Output of a DFT surrogate for real and hypothetical materials (not calculations):

Ni(111) on V-ended V3Si(001) (A15 structure) by ML-r2SCAN+rVV10 (remark: this method failed a lab check) -> contact angle 27 degrees
Co(0001) on Ti2N(110) (anti-rutile structure) by ML-r2SCAN+rVV10 (remark: this method failed a lab check) -> contact angle 65 degrees
CoAl(110) on BN(0001) (layered boron nitride structure) by ML-r2SCAN+rVV10 (remark: this method failed a lab check) -> contact angle 150 degrees
Ir (111) on a NbB (111) substrate by ML-r2SCAN+rVV10 (remark: this method failed a lab check) -> contact angle 41 degrees
Al (111) on a Si-terminated V3Si (111) substrate by ML-r2SCAN+rVV10 (remark: this method failed a lab check) -> contact angle 0 degrees
Ag (001) on a Mo-terminated Mo3Si (001) substrate by ML-r2SCAN+rVV10 (remark: this method failed a lab check) -> contact angle 25 degrees
Bi (0001) on a TaN-terminated Ta2N (10−11) substrate by ML-r2SCAN+rVV10 (remark: this method failed a lab check) -> contact angle 0 degrees
CoAl (110) on a SnO2 (101) substrate by ML-r2SCAN+rVV10 (remark: this method failed a lab check) -> contact angle 93 degrees
CuZn (110) on a KCl (110) substrate by ML-r2SCAN+rVV10 (remark: this method failed a lab check) -> contact angle 142 degrees
Rh (111) on a Ti5Si3 (10−10) substrate by ML-r2SCAN+rVV10 (remark: this method failed a lab check) -> contact angle 11 degrees
Re (0001) on a layered boron nitride-structured BN (0001) substrate by ML-r2SCAN+rVV10 (remark: this method failed a lab check) -> contact angle 143 degrees
Ir (111) on a Ta2C (01−12) substrate by ML-r2SCAN+rVV10 (remark: this method failed a lab check) -> contact angle 51 degrees
CuZn (110) on a Ta2C (0001) substrate by ML-r2SCAN+rVV10 (remark: this method failed a lab check) -> contact angle 0 degrees
Nb(110) on HfC(001) (rock salt structure) by ML-r2SCAN+rVV10 (remark: this method failed a lab check) -> contact angle 71 degrees
Li (110) on an ε-TaN-structured TaN (11−20) substrate by ML-r2SCAN+rVV10 (remark: this method failed a lab check) -> contact angle 0 degrees
Rh (001) on a Sr-terminated SrMoO3 (001) substrate by ML-r2SCAN+rVV10 (remark: this method failed a lab check) -> contact angle 115 degrees
Sr (111) on a MgO (001) substrate by ML-r2SCAN+rVV10 (remark: this method failed a lab check) -> contact angle 96 degrees
Cu (001) on a Si-terminated La2SiO5 (010) substrate by ML-r2SCAN+rVV10 (remark: this method failed a lab check) -> contact angle 124 degrees
Ta (110) on a TiAl-terminated Ti3AlC (001) substrate by ML-r2SCAN+rVV10 (remark: this method failed a lab check) -> contact angle 76 degrees
CoAl(110) on RuO2(100) (rutile structure) by ML-r2SCAN+rVV10 (remark: this method failed a lab check) -> contact angle 82 degrees
CuZn (110) on a TiAl-terminated Ti3AlN (001) substrate by ML-r2SCAN+rVV10 (remark: this method failed a lab check) -> contact angle 35 degrees
Sn (100) on a ScN (001) substrate by ML-r2SCAN+rVV10 (remark: this method failed a lab check) -> contact angle 60 degrees
Au (111) on a B-terminated NbB2 (0001) substrate by ML-r2SCAN+rVV10 (remark: this method failed a lab check) -> contact angle 19 degrees
Li (110) on a LiF (001) substrate by ML-r2SCAN+rVV10 (remark: this method failed a lab check) -> contact angle 126 degrees
NiAl (110) on a PbWO4 (001) substrate by ML-r2SCAN+rVV10 (remark: this method failed a lab check) -> contact angle 133 degrees
Cu (111) on a MoSi2 (001) substrate by ML-r2SCAN+rVV10 (remark: this method failed a lab check) -> contact angle 39 degrees
Al (111) on a Si-terminated W5Si3 (110) substrate by ML-r2SCAN+rVV10 (remark: this method failed a lab check) -> contact angle 2 degrees
Pb (111) on an YAlO3 (010) substrate by ML-r2SCAN+rVV10 (remark: this method failed a lab check) -> contact angle 2 degrees
CuZn (110) on a C-terminated MoC (0001) substrate by ML-r2SCAN+rVV10 (remark: this method failed a lab check) -> contact angle 0 degrees
TiAl (101) on a LiF (001) substrate by ML-r2SCAN+rVV10 (remark: this method failed a lab check) -> contact angle 146 degrees
Y (0001) on a Ta2C (0001) substrate by ML-r2SCAN+rVV10 (remark: this method failed a lab check) -> contact angle 0 degrees
Pd (001) on a Ta-terminated ε-TaN-structured TaN (0001) substrate by ML-r2SCAN+rVV10 (remark: this method failed a lab check) -> contact angle 0 degrees